All results below come from a machine-learned surrogate that estimates what the named method would give; none is a calculation or measurement. Some random noise has been added.

Note that the surrogate HSE06 binding energy (positive if they attract) (between neutral defects) for a H–Pt defect pair (H_O–Pt_N) in disilicon dinitride oxide (Cmc21) is 1.0 eV.
The surrogate HSE06 number for the Eb (positive means attraction) for neutral defects of the Ca_{Ge}–Na_{i} complex in diamond-cubic germanium (Fd-3m, cubic) is 1.8 eV.
Our surrogate r2SCAN estimate of the best-site segregation energy (interface minus semiconductor interior) for H at an interstitial site at the boundary between silicon(111) and a film of Ti3Pt5 (relaxed from COD 1522192) (remark: an idealized interface) is -1.0 eV.
The interstitial detachment energy (cost of moving the added interstitial far from the cluster, all species neutral) that surrogate HSE06 assigns to the defect in diamond-cubic Ge (Fd-3m) made by adding interstitial Mo to a vacancy whose nearest neighbours include three P is 3.55 eV.
Within surrogate HSE06, the neutral-interstitial binding energy for diamond-cubic germanium containing a single Na interstitial attached to a vacancy decorated with three Al on adjacent substitutional sites comes to 1.10 eV.
Our surrogate HSE06 estimate of the binding energy E<sub>b</sub> for neutral pair from neutral constituents (> 0 is attractive) for the Sb<sub>Ge</sub>–Zr<sub>Ge</sub> center in zinc-blende SiGe (F-43m, #216, an ordered alloy) is 1.4 eV.
The value we adopt for the surrogate HSE06 E_b (neutral defects, energy released on pairing) of a defect pair of a Na interstitial defect and a Na interstitial defect in diamond cubic Si is 0.6 eV.
